Surrogate-model predictions for materials that may not exist (not calculations)

- Li2Si(013) slab in Pnma: ML-r²SCAN WF 3.3 eV
- AuCBi in P2/m: ML-r2SCAN+rVV10 formation energy from the elements 0.1 eV/atom
- Si0.21875Ge0.78125/Si0.03125Ge0.96875 on Ge(001): ML-HSE06+SOC (remark: this method failed a lab check) CBO (second layer − the first layer) 0.0 eV
- CuCo2Se3 in P2_1/m: ML-r2SCAN+rVV10 formation energy from the elements -0.2 eV/atom